Approximate values from a learned model for real and hypothetical materials (not calculations).

Si0.74B0.12Sr0.09Y0.05Ox glass | ML-r2SCAN+rVV10 (remark: a learned potential made the glass) | Young's modulus of elasticity 59 GPa
CaRuB4 [Cmmm], (010) surface | ML-r²SCAN | surface energy 2.03 J/m^2
Ca3Zr2TiAs6 [C2/m] | ML-HSE06 | predicted energy gap 0.00 eV
MgZn5Be4S10 [Cm] | ML-r²SCAN | low-frequency dielectric constant 8.1
Ta2CrNiMo4S16 [P4/mmm] | ML-r2SCAN+rVV10 | plasma energy 1.21 eV
amorphous As29Te71 | ML-HSE06 (remark: a learned potential made the glass) | predicted E_gap (excl. tail states) 1.24 eV
Zn4Rh7Sc3 [C2/m, No. 12] | ML-r²SCAN | E_f -0.63 eV per atom
Cu with Mn in solid solution (450 K) | ML-r²SCAN | segregation free energy at grain boundaries (ΔF_seg) -0.24 eV
amorphous Hf89Al11 oxynitride with 76% N | ML-r2SCAN+rVV10 (remark: a learned potential made the glass) | Young's modulus of elasticity 173 GPa
FeMnSi2 [P-3m1, No. 164], neutral Fe vacancy, under iron-rich conditions | ML-r²SCAN | formation enthalpy 1.18 eV
interface between BeCu and GaSb(110) | ML-r²SCAN | interfacial energy γ 1.19 J/m^2
Rh2Mo3Se12 [R-3, No. 148], T = 300 K | ML-r²SCAN | lattice thermal conductivity without isotope scattering 4.8 W/(m K)